Estimates, from a fitted model

compound | ML-estimated bandgap [eV]
copper niobium selenide CuNbSe$_3$ = 0.8
Li3InN2 = 2.1
sodium calcium magnesium oxide Na$_2$Ca$_2$Mg$_3$O$_{10}$ = 4.6
Sr3Cu2(ClO2)2 = 1.5
KCdPS$_4$ = 3.3
bismuth tin oxide Bi$_2$Sn$_2$O$_7$ (Fd-3m) = 2.8
ZnCuS2 = 1.5
PbSe$_{0.91}$S$_{0.09}$ = 0.23
Cu2Zn0.16Cd0.84SnS4 = 1.4
Sr$_2$AsSbS$_5$ = 1.9
Be$_2$GeS$_4$ = 3.1
ZnS$_{0.94}$O$_{0.06}$ = 3.4
olivine-type Mg$_2$SnSe$_4$ = 1.7
CdAg$_2$SiSe$_4$ (I-4) = 2.0
Rb$_{0.94}$K$_{0.06}$NbSe$_2$O$_7$ = 4.0
V$_{0.06}$Ga$_{0.94}$AgTeO = 1.2